Estimated by a model fitted to DFT

- Cmcm FeAl6(100) on P4/mmm TaRu(101): surrogate r²SCAN+rVV10 separation work 3.74 J m⁻²
- Fm-3m Rh(111) on top of P42/mnm CrO2(101): surrogate r²SCAN+rVV10 separation work 2.42 J m⁻²
- Fm-3m Ni(111) on top of C2/c SnNb2O6(100): surrogate r²SCAN+rVV10 (remark: this method failed a lab check: work of separation) separation work 1.11 J m⁻²
- P-3m1 NiTe2(0001) on top of R-3m CdCl2(0001): surrogate r²SCAN+rVV10 (remark: this method failed a lab check: work of separation) separation work 0.27 J m⁻²
- Fe(110)/HfSi(111) stack: surrogate r²SCAN+rVV10 (remark: this method has passed no lab check, and failed one on pairs that react) ideal work of separation (W_sep) 3.8 J m⁻²
- Pnma Ru4Si3(001) on top of P-3m1 Ti2O(0001): surrogate r²SCAN+rVV10 separation work 5.22 J m⁻²
- I4/m Ga2Te5(100) on I4/mcm TlInSe2(100): surrogate r²SCAN+rVV10 separation work 0.52 J m⁻²
- Imma Ca3GeO(011) on top of P-3m1 La2O3(0001): surrogate r²SCAN+rVV10 separation work 1.65 J m⁻²
- Pnnm RuAs2(010) on P63mc AlN(0001)A: surrogate r²SCAN+rVV10 separation work 2.37 J m⁻²
- Fm-3m InTe(111) on top of F-43m GaP(111)A: surrogate r²SCAN+rVV10 (remark: this method failed a lab check: work of separation) separation work 1.21 J m⁻²
- Pnma GeS(100) on I4/mmm RbAgO(110): surrogate r²SCAN+rVV10 separation work 0.39 J m⁻²
- Pm-3m RuAl(100) on I-42d CuInTe2(001): surrogate r²SCAN+rVV10 (remark: this method failed a lab check: work of separation) separation work 2.89 J m⁻²
- P63mc KSnAs(10-10) on top of Cmcm BaZnOS(010): surrogate r²SCAN+rVV10 separation work 0.46 J m⁻²
- Au(001)/C-terminated W2C(110) stack: surrogate r²SCAN+rVV10 (remark: this method has passed no lab check, and failed one on pairs that react) ideal work of separation (W_sep) 2.55 J m⁻²
- P63/mcm Ti5Si3(0001) on top of I4/mmm Y2BiO2(001): surrogate r²SCAN+rVV10 separation work 2.59 J m⁻²
- Sr(001)/Mo2N(001) stack: surrogate r²SCAN+rVV10 (remark: this method has passed no lab check, and failed one on pairs that react) ideal work of separation (W_sep) 1.62 J m⁻²